Machine-learning estimates for possibly hypothetical materials (not calculations):

With ML-r2SCAN, we obtain for Ag2Au3Ca2 (C2/m) a free-carrier plasma frequency of 5.0 eV.
Calculations on In8Mg5Zn (I-4) with ML-r2SCAN yield a free-carrier plasma frequency of 5.2 eV.
With ML-r2SCAN, we obtain for Au3CuNi2Rh6Zn8 (Pm) a free-carrier plasma frequency of 4.2 eV.
With ML-r2SCAN, we obtain for Ru5Rh (Cm) a free-carrier plasma frequency of 7.3 eV.
With ML-r2SCAN, we obtain for B2LuRu3 (P6/mmm) a r2SCAN plasma frequency of 4.6 eV.
With ML-r2SCAN, we obtain for Ag4In9Zr11 (Cmmm) a free-carrier plasma frequency of 2.4 eV.
Calculations on AlHf2MgRh4Zn2 (Pmm2) with ML-r2SCAN yield a free-carrier plasma frequency of 3.6 eV.
Calculations on Rh2Sc2SnZn (P-3m1) with ML-r2SCAN yield a r2SCAN plasma frequency of 4.2 eV.